# Output of a DFT surrogate for known or invented materials (not first-principles results)

With ML-r2SCAN shifted to the HSE06 gap, we obtain for LaPaZr2O8 (P-3m1) a Abbe number of 35.5.
With ML-r2SCAN+rVV10 shifted to the HSE06 gap, we obtain for Hf(CO₃)₂ (#2) a Abbe number of 49.0.
With ML-r2SCAN+U shifted to the HSE06 gap, we obtain for Mn₂GePdW₄O₁₃ (#121) a Abbe number of 9.9.
Calculations on K₂GaNpCl₆ (#12) with ML-r2SCAN+rVV10 shifted to the HSE06 gap yield a Abbe number of 30.7.
With ML-r2SCAN shifted to the HSE06 gap, we obtain for Ba3In2PuO9 (P21/c) a Abbe number of 20.1.
Calculations on CuCrF5 (C2/c) with ML-r2SCAN+U shifted to the HSE06 gap yield a Abbe number of 36.4.
With ML-r2SCAN+rVV10 shifted to the HSE06 gap, we obtain for Cs₃La₂AcSe₆ (#12) a Abbe number of 11.4.
Calculations on Rb₂Se (#62) with ML-r2SCAN+rVV10 shifted to the HSE06 gap yield a Abbe number of 10.5.
With ML-r2SCAN shifted to the HSE06 gap, we obtain for GdAmV₂O₈ (#119) a Abbe number of 26.6.
Calculations on SrLa₂O₄ (#63) with ML-r2SCAN shifted to the HSE06 gap yield a Abbe number of 34.5.
With ML-r2SCAN shifted to the HSE06 gap, we obtain for RbNa2AtO5 (Pmm2) a Abbe number of 13.4.
With ML-r2SCAN+U shifted to the HSE06 gap, we obtain for Fr₃Zn₂CoF₉ (#166) a Abbe number of 78.
With ML-r2SCAN+rVV10 shifted to the HSE06 gap, we obtain for Na2Mg3F8 (C2/m) a Abbe number of 120.
With ML-r2SCAN shifted to the HSE06 gap, we obtain for Cu₂ScAlO₄ (#11) a Abbe number of 14.8.
With ML-r2SCAN+rVV10 shifted to the HSE06 gap, we obtain for Rb₃Hf₂P₅S₁₈ (#9) a Abbe number of 14.1.
Calculations on Cs₂HfI₄Br₂ (#139) with ML-r2SCAN+rVV10 shifted to the HSE06 gap yield a Abbe number of 13.0.
Calculations on NaAgSn2Cl6 (R3) with ML-r2SCAN+rVV10 shifted to the HSE06 gap yield a Abbe number of 18.8.
Calculations on Li₂BrF (#166) with ML-r2SCAN shifted to the HSE06 gap yield a Abbe number of 49.7.
With ML-r2SCAN shifted to the HSE06 gap, we obtain for SrCdF4 (I4/mcm) a Abbe number of 80.
Calculations on RbLi₂CuS₂ (#139) with ML-r2SCAN+rVV10 shifted to the HSE06 gap yield a Abbe number of 20.4.
With ML-r2SCAN+rVV10 shifted to the HSE06 gap, we obtain for K₂BeSnS₄ (#5) a Abbe number of 16.9.
Calculations on Cs₂LiCa₂Br₇ (#139) with ML-r2SCAN+rVV10 shifted to the HSE06 gap yield a Abbe number of 35.9.
With ML-r2SCAN shifted to the HSE06 gap, we obtain for LiGaSi2O6 (C2/c) a Abbe number of 77.
With ML-r2SCAN+rVV10 shifted to the HSE06 gap, we obtain for Sr₂SeCl₂ (#166) a Abbe number of 26.3.
With ML-r2SCAN+rVV10 shifted to the HSE06 gap, we obtain for C5H13ClN2O2S (P21/m) a Abbe number of 59.8.
With ML-r2SCAN shifted to the HSE06 gap, we obtain for LiBrO₃ (#160) a Abbe number of 37.9.
Calculations on LaAcAl₂O₆ (#225) with ML-r2SCAN shifted to the HSE06 gap yield a Abbe number of 50.9.
Calculations on RbCaLaBr₆ (#163) with ML-r2SCAN+rVV10 shifted to the HSE06 gap yield a Abbe number of 36.7.
Calculations on RaSb₂O₆ (#162) with ML-r2SCAN shifted to the HSE06 gap yield a Abbe number of 45.4.
With ML-r2SCAN+rVV10 shifted to the HSE06 gap, we obtain for Li(NH₃)₂NH₂ (#20) a Abbe number of 41.8.
Calculations on TeCeO₃ (#11) with ML-r2SCAN shifted to the HSE06 gap yield a Abbe number of 11.5.
With ML-r2SCAN+U shifted to the HSE06 gap, we obtain for Zn₂W₃S₈ (#31) a Abbe number of 8.0.